Estimated by a model fitted to DFT

ML-r2SCAN+rVV10 run on tetragonal Ta4N5(001)/tetragonal LiOH(001) stack (remark: this method failed a lab check: work of separation) finished: work of interfacial separation = 1 J m-2
ML-r2SCAN+rVV10 run on L21 Co2MnSn(100)/hexagonal Zr5Si3(10-10) stack finished: work of interfacial separation = 4.4 J m-2
ML-r2SCAN+rVV10 run on Fm-3m ScSb(100) on I4/mcm RbN3(001) (remark: this method failed a lab check: work of separation) finished: work of interfacial separation = 0.5 J m-2
ML-r2SCAN+rVV10 run on hexagonal TaS2(0001)/cubic BN(110) stack (remark: this method failed a lab check: work of separation) finished: work of interfacial separation = 0.3 J m-2
ML-r2SCAN+rVV10 run on cubic Sc3InN(100)/cubic Mo3Ga(100) stack finished: work of interfacial separation = 3.1 J m-2
ML-r2SCAN+rVV10 run on orthorhombic Sr2Ge(100)/zircon-type ThSiO4(110) stack finished: work of interfacial separation = 0.9 J m-2
ML-r2SCAN+rVV10 run on cubic Nb3Al2C(110)/rhombohedral RbErS2(0001) stack (remark: this method failed a lab check: work of separation) finished: work of interfacial separation = 0.4 J m-2
ML-r2SCAN+rVV10 run on monoclinic CuAl(001)/orthorhombic As2O5(100) stack (remark: this method failed a lab check: work of separation) finished: work of interfacial separation = 3.1 J m-2
ML-r2SCAN+rVV10 run on rhombohedral Y6WO12(10-11)/cubic CuCl(110) stack finished: work of interfacial separation = 0.8 J m-2
ML-r2SCAN+rVV10 run on Cmcm CaAg(111) on Cmc21 MoP2(111) finished: work of interfacial separation = 2.1 J m-2
ML-r2SCAN+rVV10 run on tetragonal NbP(101)/tetragonal CoPt(100) stack finished: work of interfacial separation = 3.8 J m-2
ML-r2SCAN+rVV10 run on R-3m PtTe(0001) on Fm-3m TmN(100) (remark: this method failed a lab check: work of separation) finished: work of interfacial separation = 0.8 J m-2
ML-r2SCAN+rVV10 run on cubic FeCo(110)/monoclinic As2S3(010) stack (remark: this method failed a lab check: work of separation) finished: work of interfacial separation = 2.3 J m-2
ML-r2SCAN+rVV10 run on cubic YMg(100)/orthorhombic Cr3C2(100) stack finished: work of interfacial separation = 3.7 J m-2
ML-r2SCAN+rVV10 run on hexagonal CrSb(10-10)/AlB2-type ThNi2(0001) stack finished: work of interfacial separation = 3.2 J m-2
ML-r2SCAN+rVV10 run on orthorhombic Ag2BaSnSe4(010)/orthorhombic InPO4(010) stack finished: work of interfacial separation = 0.5 J m-2
ML-r2SCAN+rVV10 run on orthorhombic PdGe(011)/trigonal Ti2O(10-10) stack finished: work of interfacial separation = 3.4 J m-2
ML-r2SCAN+rVV10 run on orthorhombic Ru5Si3(100)/cubic SrHg(111) stack finished: work of interfacial separation = 2.4 J m-2
ML-r2SCAN+rVV10 run on trigonal Hf2N2S(01-11)/cubic C(100) stack finished: work of interfacial separation = 2.3 J m-2
ML-r2SCAN+rVV10 run on I4/m Ti5Te4(110) on P-62m Pd2Si(11-21) finished: work of interfacial separation = 1.4 J m-2
ML-r2SCAN+rVV10 run on P6/mmm LaZn5(0001) on I4/mcm TiSb2(112) finished: work of interfacial separation = 2.1 J m-2
ML-r2SCAN+rVV10 run on tetragonal Fe2B(001)/CsCl-type PrMg(100) stack finished: work of interfacial separation = 3.2 J m-2
ML-r2SCAN+rVV10 run on P21/m NbSe3(001) on P21/m ZrTe3(001) finished: work of interfacial separation = 0.3 J m-2
ML-r2SCAN+rVV10 run on trigonal HfS2(0001)/orthorhombic SrCaGe(001) stack finished: work of interfacial separation = 0.9 J m-2
ML-r2SCAN+rVV10 run on cubic ZrMo2(100)/hexagonal Hf(0001) stack finished: work of interfacial separation = 4.2 J m-2
ML-r2SCAN+rVV10 run on monoclinic HfZrO4(001) [ferroelectric hafnia (100)]/orthorhombic Ca2Si(001) stack finished: work of interfacial separation = 1.3 J m-2
ML-r2SCAN+rVV10 run on cubic NiAl(110)/ε-Cu15Si4(110) stack finished: work of interfacial separation = 2.9 J m-2
ML-r2SCAN+rVV10 run on I4/mmm SrGa4(103) on Fm-3m KCl(100) (remark: this method failed a lab check: work of separation) finished: work of interfacial separation = 0.4 J m-2
ML-r2SCAN+rVV10 run on Os(0001) on SnO2(101) (rutile structure) (remark: this method failed a lab check: a work of adhesion's change between two substrates) finished: work of separation (WoS) = 2.5 J m-2
ML-r2SCAN+rVV10 run on orthorhombic YSi(111)/α-Al(100) stack finished: work of interfacial separation = 1.9 J m-2
ML-r2SCAN+rVV10 run on Ca(111)/YPO4(100) stack (remark: this method failed a lab check: a work of adhesion's change between two substrates) finished: work of separation (WoS) = 1.1 J m-2
ML-r2SCAN+rVV10 run on Pm-3m Cu3Au(100) on P-3m1 BaMg2P2(0001) (remark: this method failed a lab check: work of separation) finished: work of interfacial separation = 1.7 J m-2